Estimates for ideal, clean interfaces

nickel(111) [Fm-3m]/lanthanum oxysulfide (01-11) [P-3m1] was studied in surrogate r2SCAN+rVV10 (remark: this method failed a lab check: work of separation), where its work of separation equals 1.3 J/m2.
Within surrogate r2SCAN+rVV10, TaN-terminated ε-TaN-type tantalum nitride (0001) covered by rhenium(0001) (remark: this method has passed no lab check, and failed one on pairs that react) is found to have a work of separation of 3.4 J/m2.
Within surrogate r2SCAN+rVV10, cesium lead chloride (110) [Pm-3m]/Gd3BiO3(100) [C2/m] is found to have a work of separation of 0.6 J/m2.
zirconium molybdate (001) [C2/c]/copper gallium diselenide (110) [I-42d] was studied in surrogate r2SCAN+rVV10, where its work of separation equals 0.5 J/m2.
thorium mononitride (111) [Fm-3m]/silica(101) [P4_12_12] was studied in surrogate r2SCAN+rVV10 (remark: this method failed a lab check: work of separation), where its work of separation equals 3.2 J/m2.
Within surrogate r2SCAN+rVV10, niobium arsenide (001) [I4_1md]/sodium telluride (110) [Fm-3m] (remark: this method failed a lab check: work of separation) is found to have a work of separation of 1.1 J/m2.
zirconium dodecaboride (110) [Fm-3m]/dicalcium germanide (011) [Pnma] was studied in surrogate r2SCAN+rVV10 (remark: this method failed a lab check: work of separation), where its work of separation equals 2.9 J/m2.
B-terminated ditantalum boride (001) covered by lead(001) was studied in surrogate r2SCAN+rVV10 (remark: this method has passed no lab check, and failed one on pairs that react), where its work of separation equals 1.8 J/m2.
lanthanum hexaboride (111) [Pm-3m]/6H silicon carbide (0001)B was studied in surrogate r2SCAN+rVV10 (remark: this method failed a lab check: work of separation), where its work of separation equals 3.6 J/m2.
copper(111) [Fm-3m]/praseodymium bromide (11-20) [P6_3/m] was studied in surrogate r2SCAN+rVV10 (remark: this method failed a lab check: work of separation), where its work of separation equals 0.4 J/m2.
Cmce CoGe2(111) on Fd-3m Ge(110) was studied in surrogate r2SCAN+rVV10 (remark: this method failed a lab check: work of separation), where its work of separation equals 1.7 J/m2.
vanadium(110) [Im-3m]/InGaP2(100) [P-4m2] [zincblende (110)] was studied in surrogate r2SCAN+rVV10 (remark: this method failed a lab check: work of separation), where its work of separation equals 3.1 J/m2.
Within surrogate r2SCAN+rVV10, cobalt disilicide (111) [Fm-3m]/terbium(0001) [P6_3/mmc] is found to have a work of separation of 4 J/m2.
MgAu(111) [Pm-3m]/pentavanadium trisilicide (101) [I4/mcm] was studied in surrogate r2SCAN+rVV10, where its work of separation equals 2.5 J/m2.
Pm-3n Mo3Si(110) on P3221 SiO2(10-11) was studied in surrogate r2SCAN+rVV10 (remark: this method failed a lab check: work of separation), where its work of separation equals 3.2 J/m2.
ThGe(100) [Fm-3m]/sodium(100) [Im-3m] was studied in surrogate r2SCAN+rVV10, where its work of separation equals 0.8 J/m2.
Within surrogate r2SCAN+rVV10, gallium antimonide (100) [F-43m]/lanthanum phosphide (100) [Fm-3m] is found to have a work of separation of 1.2 J/m2.
Within surrogate r2SCAN+rVV10, calcium fluoride (111) covered by beryllium(0001) (remark: this method failed a lab check: a work of adhesion's change between two substrates) is found to have a work of separation of 0.4 J/m2.
I-42m Cu2ZnGeS4(001) on P63mc GaN(10-10) was studied in surrogate r2SCAN+rVV10, where its work of separation equals 0.9 J/m2.
copper disulfide (110) [Pa-3]/dysprosium chloride (010) [Cmcm] was studied in surrogate r2SCAN+rVV10 (remark: this method failed a lab check: work of separation), where its work of separation equals 0.2 J/m2.
Within surrogate r2SCAN+rVV10, P63/mmc Dy(0001) on Fm-3m Yb(100) is found to have a work of separation of 1.7 J/m2.
molybdenum monoboride (110) covered by gold(111) was studied in surrogate r2SCAN+rVV10 (remark: this method has passed no lab check, and failed one on pairs that react), where its work of separation equals 2.6 J/m2.
P63/mmc Dy(10-10) on Fd-3m LaRu2(111) was studied in surrogate r2SCAN+rVV10, where its work of separation equals 2.7 J/m2.
Within surrogate r2SCAN+rVV10, hafnium tritelluride (001) [P2_1/m]/cobalt chromite (100) [Fd-3m] (remark: this method failed a lab check: work of separation) is found to have a work of separation of 0.4 J/m2.
HfMo2(110) [Fd-3m]/Pd5B2(100) [C2/c] was studied in surrogate r2SCAN+rVV10, where its work of separation equals 4.2 J/m2.
Within surrogate r2SCAN+rVV10, SrZn2As2(10-11) [P-3m1]/indium phosphate (010) [Cmcm] is found to have a work of separation of 0.7 J/m2.
molybdenum diboride (10-14) [R-3m]/vanadium diboride (10-12) [P6/mmm] was studied in surrogate r2SCAN+rVV10, where its work of separation equals 3.4 J/m2.
Within surrogate r2SCAN+rVV10, P63/mmc Be(0001) on Fm-3m PbSe(110) (remark: this method failed a lab check: work of separation) is found to have a work of separation of 0.8 J/m2.
BaMoO3(111) [Pm-3m]/carbon(0001) [P6_3/mmc] was studied in surrogate r2SCAN+rVV10, where its work of separation equals 1.4 J/m2.
titanium silicon carbide (0001) [P6_3/mmc]/rhodium(111) [Fm-3m] was studied in surrogate r2SCAN+rVV10, where its work of separation equals 6 J/m2.
Within surrogate r2SCAN+rVV10, lithium selenide (111) [Fm-3m]/Ba4As2O(110) [I4/mmm] is found to have a work of separation of 0.5 J/m2.
silver(111) [Fm-3m]/niobium(100) [Im-3m] was studied in surrogate r2SCAN+rVV10, where its work of separation equals 2.7 J/m2.